Learned estimates of DFT results for possibly hypothetical materials (not first-principles results):

According to ML-r2SCAN meta-GGA, cubic Fe31Cu (space group Fm-3m) has a plasma frequency of 5.43 eV.

At the ML-r2SCAN meta-GGA level, BaNi4H12 (space group Im-3m) shows a plasma frequency of 4.87 eV.

According to ML-r2SCAN meta-GGA, Ta7Si (space group Pm-3) has a plasma frequency of 2.75 eV.

At the ML-r2SCAN meta-GGA level, orthorhombic PtSn4 (space group Ccce) shows a plasma frequency of 4.13 eV.

At the ML-r2SCAN meta-GGA level, trigonal YCe2As3 (space group P-3m1) shows a plasma frequency of 1.56 eV.

At the ML-r2SCAN meta-GGA level, monoclinic Hf2NiSi2 (space group C2/m) shows a plasma frequency of 3.01 eV.

According to ML-r2SCAN meta-GGA, orthorhombic Nd3Ga4As4 (space group Immm) has a plasma frequency of 3.75 eV.

According to ML-r²SCAN, from the Fermi surface, Ni4MgGa3 (space group R3) has a mean plasma energy ħω_p of 3.98 eV.

According to ML-r²SCAN+rVV10, La8CGa3 (space group R-3m) has a plasma frequency of 2.29 eV.

According to ML-r²SCAN+rVV10, PbNb2S4 (space group R-3m) has a plasma frequency of 3.04 eV.

According to ML-r2SCAN meta-GGA, orthorhombic Ca8Pd2Sn (space group Amm2) has a plasma frequency of 2.14 eV.

At the ML-r2SCAN meta-GGA level, monoclinic Tb2MoSi2 (space group C2/m) shows a plasma frequency of 1.77 eV.

According to ML-r2SCAN meta-GGA, Ca6Y2Zn8PdPt17 (space group Amm2) has a plasma frequency of 3.46 eV.

According to ML-r2SCAN meta-GGA, cubic SbGe4 (space group Ia-3d) has a plasma frequency of 5.05 eV.

At the ML-r2SCAN meta-GGA level, La2Sn (space group I4/mmm) shows a plasma frequency of 2.71 eV.

According to ML-r2SCAN meta-GGA, orthorhombic Mn2PtAl (space group Pnma) has a plasma frequency of 2.30 eV.

At the ML-r2SCAN meta-GGA level, Ca2YHfP4 (space group P2/m) shows a plasma frequency of 2.97 eV.

According to ML-r²SCAN+U+rVV10, orthorhombic WOF2 (space group Immm) has a plasma frequency of 4.02 eV.

At the ML-r2SCAN meta-GGA level, orthorhombic Sc2ZrTaReOs3 (space group Pmm2) shows a plasma frequency of 4.59 eV.

At the ML-r²SCAN+rVV10 level, trigonal Nb2Te3S (space group P3m1) shows a plasma frequency of 1.42 eV.

At the ML-r2SCAN meta-GGA level, Hf7Al3GeP2 (space group P-6m2) shows a plasma frequency of 2.75 eV.

According to ML-r2SCAN meta-GGA, orthorhombic W3Cr13 (space group Amm2) has a plasma frequency of 2.66 eV.

At the ML-r2SCAN meta-GGA level, monoclinic Y3Se2S2 (space group C2/m) shows a plasma frequency of 3.11 eV.

At the ML-r2SCAN meta-GGA level, Ti10CuSn7 (space group P-31m) shows a plasma frequency of 1.92 eV.

According to ML-r²SCAN+rVV10, triclinic NaHf5Te10 (space group P-1) has a plasma frequency of 2.18 eV.

According to ML-r2SCAN meta-GGA, tetragonal In5Ag5Ir2Au12 (space group P4_2/mmc) has a plasma frequency of 5.00 eV.

At the ML-r2SCAN meta-GGA level, hexagonal H2Ni12P7 (space group P-6) shows a plasma frequency of 2.89 eV.

At the ML-r2SCAN meta-GGA level, tetragonal Nb2Cu (space group P4/nmm) shows a plasma frequency of 5.34 eV.

According to ML-r2SCAN meta-GGA, hexagonal YHfNi2Si2 (space group P-6m2) has a plasma frequency of 3.80 eV.

At the ML-r2SCAN meta-GGA level, hexagonal Mg2PtAl (space group P6_3/mmc) shows an unscreened plasma frequency ω_p from the r²SCAN functional of 5.47 eV.

According to ML-r2SCAN meta-GGA, hexagonal LuAgGe (space group P-62m) has a plasma frequency of 1.44 eV.

At the ML-r2SCAN meta-GGA level, orthorhombic SrZn4Cr16Cu3N8 (space group Amm2) shows a plasma frequency of 1.50 eV.